Surrogate-model predictions

1. Pm-3m Ni3Si(110) on Fm-3m NaCl(110): ML-predicted r2SCAN+rVV10 (remark: this method failed a lab check: work of separation) work of separation 0.8 J/m^2
2. Li3PO4 (010) (lithiophosphate structure)/Pb (001) interface: ML-predicted r2SCAN+rVV10 (remark: this method failed a lab check: a work of adhesion's change between two substrates) work of separation 0.3 J/m^2
3. Cmcm NiB (111)/P63/mmc AlTi4N3 (0001) interface: ML-predicted r2SCAN+rVV10 work of separation 5.1 J/m^2
4. Pbam Bi2Al4O9(100) on F-43m CuBr(110): ML-predicted r2SCAN+rVV10 work of separation 0.8 J/m^2
5. Pa-3 PdSb2 (100)/Pm-3m KZnF3 (100) interface: ML-predicted r2SCAN+rVV10 (remark: this method failed a lab check: work of separation) work of separation 0.4 J/m^2
6. Pnma CaZrO3 (100)/Fm-3m Rb2Se (110) interface: ML-predicted r2SCAN+rVV10 work of separation 0.9 J/m^2
7. P-4m2 InGaP2 (112) [zincblende (110)]/P63/mmc YSF (10-10) interface: ML-predicted r2SCAN+rVV10 work of separation 0.7 J/m^2
8. Pm-3m NbIr3(100) on P21/m TaSe3(001): ML-predicted r2SCAN+rVV10 work of separation 2.6 J/m^2